Estimated by a model fitted to DFT

estimated HSE06 gives C on Hf's site next to Si on Hf's site in monoclinic HfO2 in P21/c a binding energy (positive if they attract) (C_Hf(-2) + Si_Hf(-1) → C_Hf–Si_Hf(-3)) of 0.95 eV.